Estimates, from a fitted model

For each compound: ML-estimated band gap [eV]; ML-estimated total thermal conductivity [W/(m K)]; ML-estimated coefficient of thermal expansion [×10⁻⁶ K⁻¹]
La<sub>0.9</sub>Y<sub>0.1</sub>H<sub>3</sub> 2.02 3.5 15.0
Eu<sub>2</sub>Si<sub>2</sub>PtS<sub>6</sub>O 1.81 1.6 10.3
C0.01B0.99H3 7.93 5.9 34.3
rhombohedral CsY<sub>0.25</sub>Bi<sub>0.75</sub>Se<sub>2</sub> (R-3m, rhombohedral) 1.00 0.40 20.5
PtBr6O2 1.36 1.8 28.6
YErTaVO<sub>8</sub> 3.74 4.5 5.3
NaNdCdP<sub>2</sub> 1.46 2.5 14.1
CsCa<sub>2</sub>Sb<sub>3</sub>O<sub>10</sub> 3.84 2.3 9.6
KSrAsS<sub>4</sub> 2.86 1.3 23.9
Tb<sub>4</sub>Ti(TeO)<sub>4</sub> 0.15 1.6 14.8
KGaS<sub>2</sub> (potassium thiogallate) 3.65 2.8 19.8
KV1.96P0.04Cl3O13 2.77 1.4 33.3
K<sub>0.95</sub>Rb<sub>0.05</sub>InI<sub>4</sub> 2.84 0.43 31.0
Rb3AlO3 4.26 1.1 21.1
Nd(GaSe<sub>2</sub>)<sub>3</sub> 2.07 0.76 11.3
LiVNiS<sub>3.84</sub>Se<sub>0.16</sub> 0.48 1.6 17.2
Bi<sub>2</sub>Te<sub>0.09</sub>Se<sub>2.91</sub> 0.41 1.0 14.9
N<sub>3</sub>O 4.17 2.8 35.0
CsBi<sub>3</sub>Te<sub>5</sub> 0.16 0.71 20.3
Ba<sub>0.513</sub>Eu<sub>0.499</sub>Ti<sub>0.99</sub>Co<sub>0.02</sub>O<sub>2.93</sub> 2.11 2.4 9.8
CsPrMgS<sub>3</sub> 3.40 1.0 18.5
Li<sub>3.95</sub>Ga<sub>1.05</sub>TeO<sub>6</sub> 4.70 2.4 18.0
Eu<sub>2.7</sub>Dy<sub>0.3</sub>Ta<sub>2</sub>O<sub>9</sub> 3.56 3.4 6.2
Se0.3S0.7 (P3221) 2.41 1.8 31.5
Zn0.97Cd0.03Se 2.61 9 7.8
Ba<sub>2</sub>LiAlIn<sub>2</sub>Se<sub>7</sub> 2.64 0.68 12.5
LuGaO<sub>3</sub> 4.55 10 8.0
RbLi5P2S8 3.64 1.4 22.6
Eu1.98Sm0.02O3 4.34 3.8 9.4
Ca<sub>3.62</sub>Sm<sub>0.38</sub>Bi<sub>3</sub> 0.36 0.8 17.2
KZn2Bi0.6B0.4Br2O3 4.21 1.0 19.3
Ba<sub>2</sub>GeTe<sub>2</sub>S<sub>2</sub> 1.71 0.9 16.5